Estimates for ideal, clean interfaces

Q: What does ML-predicted r²SCAN+rVV10 give for a film of SrGa$_4$(101) (I4/mmm) on MoSe$_2$(0001) (P6$_3$/mmc) (remark: this method failed a lab check: work of separation)?
A: The work per unit area to separate the interface into two free surfaces is 0.77 J m⁻².

Task: estimate the ML-predicted r²SCAN+rVV10 result for a film of HfB$_2$(10$\bar{1}$1) (P6/mmm) on ZnAs(001) (Pbca) (remark: this method failed a lab check: work of separation).
Answer: work per unit area to separate the interface into two free surfaces 1.83 J m⁻²

Q: What does ML-predicted r²SCAN+rVV10 give for a film of BeO(11$\bar{2}$0) (P6$_3$mc) on YPtSb(110) (F$\bar{4}$3m)?
A: The work per unit area to separate the interface into two free surfaces is 0.63 J m⁻².

Task: estimate the ML-predicted r²SCAN+rVV10 result for a film of Pt$_5$Se$_4$(001) (P2$_1$/c) on GaS(0001) (P6$_3$/mmc) (remark: this method failed a lab check: work of separation).
Answer: work per unit area to separate the interface into two free surfaces 0.34 J m⁻²